ML estimates for materials that may not exist (not simulated directly)

- MoF4 (space group Fdd2): ML-DFT (r2SCAN) (remark: without LO-TO splitting) maximum zone-center phonon frequency (no LO-TO splitting) 704 cm^-1
- La₂ZnMnO₆ (space group P1, #1): ML-DFT (r2SCAN) (remark: without LO-TO splitting) maximum zone-center phonon frequency (no LO-TO splitting) 666 cm^-1
- CaMn₂F₆ (space group P4₂/mnm, #136): ML-r2SCAN+U (remark: without LO-TO splitting) maximum zone-center phonon frequency (no LO-TO splitting) 476 cm^-1
- Cs2Rh3S4 (space group Cmcm): ML-r2SCAN+rVV10 (remark: without LO-TO splitting) maximum zone-center phonon frequency (no LO-TO splitting) 372 cm^-1